{"compound": "Al₂₀Zn₁₀Ni₆Pd₃", "space_group": "I4̄2m, tetragonal", "method": "ML-DFT-PBEsol", "bulk modulus K [GPa]": 118}
{"compound": "Ni₂CuGa", "space_group": "Cm, monoclinic", "method": "ML-DFT (r2SCAN)", "bulk modulus K [GPa]": 188}
{"compound": "Ti(0001) bonded to LaPO₄(010)", "method": "ML-r²SCAN+rVV10 with HSE06 band edges", "electron injection barrier [eV]": 2.64}
{"compound": "non-crystalline Y₀.₇Al₀.₃O₁.₅", "method": "ML-r²SCAN with HSE06's shift", "remark": "a learned potential made the glass; this method failed a lab check", "predicted optical gap E_opt from Tauc extrapolation [eV]": 5.46}
{"compound": "non-crystalline Zr₀.₃₇Ta₀.₃₂La₀.₃₁O₂", "method": "ML-r²SCAN+rVV10", "remark": "a learned potential made the glass", "density ρ [g/cm3]": 6.66}
{"compound": "CeO₂(110) on top of trigonal GeO₂(101̄1)", "method": "ML-r²SCAN+rVV10 with HSE06 band edges", "valence band offset of CeO₂ with respect to GeO₂ [eV]": 1.15}
{"compound": "KNb₀.₂₅Ta₀.₇₅O₃/SrTiO₃ heterojunction grown on SrZr₀.₅Ti₀.₅O₃(001)", "method": "an ML model of a dielectric-dependent hybrid with spin–orbit coupling", "remark": "this method failed a lab check", "conduction band offset of SrTiO₃ with respect to KTa₀.₇₅Nb₀.₂₅O₃ [eV]": 0.21}
{"compound": "P4/nmm SrHBr(001) on I-4 ZnIn2Se4(100)", "method": "ML-r²SCAN+rVV10", "remark": "this method failed a lab check", "interfacial work of separation [J/m²]": 0.16}
{"compound": "BaSrSiO4", "space_group": "R3c", "method": "ML-DFT (r2SCAN)", "ε(0)": 15.3}
{"compound": "Rb2CaCu3F12", "space_group": "C2/m", "method": "ML-DFT (r2SCAN)", "plasma frequency ω_p [eV]": 1.23}
{"compound": "Sb₃Ag in contact with ZrO₂, with 2 interfacial O atoms per nm²", "method": "ML-DFT (r2SCAN)", "remark": "a learned potential made the glass", "work of adhesion W_ad for rigid separation [J/m²]": 1.36}
{"compound": "CsKHfSe3", "space_group": "C2/m", "method": "ML-r²SCAN+rVV10", "m_h* [m_0]": 1.48}